According to ML-r2SCAN+U shifted to the HSE06 gap, Ba₂CrFePtO₆ (No. 2) has a Δn(589 nm) of 0.3.

At the ML-r2SCAN level, Ca2LuNbO6 (P21/c) shows an effective mass of the electron polaron of 2.0 mₑ.

According to ML-r2SCAN+rVV10, KNa₂BO₃ (No. 59) has a hole effective mass along c of 8 mₑ.

At the ML-r2SCAN level, Ca₂Hf₁₂NiN₁₈ (No. 63) shows a hole effective mass along c of 3 mₑ.